Approximate values from a learned model for real and hypothetical materials (not first-principles results).

With ML-r2SCAN, we obtain for a neutral Ga vacancy defect in Ga2GeO5 (space group Pnnm) (under gallium-rich conditions) an E_form of 9.42 eV. With ML-r2SCAN, we obtain for a neutral Pt vacancy defect in NbPt3 (space group Pmmn) (under platinum-rich conditions) an E_form of 1.45 eV.